InTaS3 (Pnma); ML-r²SCAN+rVV10; shear elastic modulus 18 GPa
Ca$_{3}$WO$_{6}$ (R$\bar{3}$), rhodium incorporated on the oxygen sublattice; ML-r²SCAN with HSE06 band edges (remark: further charges may be stable); transition level ε(+/0) measured from the VBM 2.8 eV
MgPtIn (F$\bar{4}$3m), (331) slab; ML-r²SCAN+rVV10; surface formation energy 1.2 J/m2
Ba$_{3}$MgRu$_{2}$O$_{9}$ (P6$_{3}$/mmc), (20$\bar{2}$1) slab; ML-r²SCAN+rVV10; ionization energy 4.0 eV
a-Ge$_{44}$Se$_{23}$Te$_{33}$; ML-r²SCAN+rVV10 (remark: a learned potential made the glass); formation energy per atom 0.0 eV atom⁻¹
Zn$_{4}$OSe$_{3}$ (P$\bar{4}$3m); ML-r²SCAN and r²SCAN+rVV10; ε$_{∞}$ 6.5
YLa$_{2}$Sb (P4$_{2}$/mmc), (111) slab; ML-r²SCAN+rVV10; work function φ 3.0 eV
Yb$_{3}$Si$_{5}$/diamond (001); ML-DFT (r2SCAN); specific interfacial energy 4.2 J/m2
Sc$_{5}$In$_{3}$Rh (P6/mmm); ML-DFT (r2SCAN); bare plasma frequency ω$_{pl}$ 2.3 eV
interface between K (110) and Li-terminated LiAlO$_{2}$ (101); ML-r²SCAN+rVV10 (remark: this method failed a lab check); W$_{sep}$ 0.4 J/m2
Al$_{6}$C$_{3}$BrF$_{11}$ (R$\bar{3}$m), T = 300 K; ML-r²SCAN+rVV10; phonon thermal conductivity of the isotopically pure crystal 10 W/mK
La$_{2}$MnVO$_{6}$ (P2$_{1}$/c); ML-r²SCAN+U; conduction-band effective mass 2.7 m_e
LaSnAu (Imm2); ML-DFT (r2SCAN); bare plasma frequency ω$_{pl}$ 1.6 eV
Bi$_{2}$Se$_{2}$O (2L); ML-r²SCAN+rVV10 (remark: this method failed a lab check); work of separation W$_{sep}$ 0.32 J/m2
a-SrSiTiO$_{x}$N$_{y}$ (Sr:Si:Ti = 60:25:15, O:N = 80:20); ML-hybrid DFT (HSE06) (remark: a learned potential made the glass); estimated gap with tail states 3.7 eV
Tl$_{3}$MgCa$_{2}$F$_{9}$ (P$\bar{3}$m1); ML-DFT (r2SCAN); conduction-band effective mass 0.6 m_e